According to ML-r2SCAN, tetragonal Ca<sub>2</sub>YZn<sub>4</sub>Cr (I-42m, tetragonal) has a reflectance (550 nm) of 55 %.